Compound, Functional, Remark, Interfacial work of separation [J/m^2]
PrOCl(001) (P4/nmm)/MoO2(101) (P4_2/mnm), ML-r2SCAN+rVV10, this method failed a lab check, 0.8
BiOBr(001) (P4/nmm)/Cu3TaS4(110) (P-43m), ML-r2SCAN+rVV10, this method failed a lab check, 0.4